Keep in mind that the ML-estimated total thermal conductivity of Pr₀.₁₂Al₁.₈₈O₃ is 9 W/(m K).

Y2Be17 features an ML-estimated Debye θ of 980 K.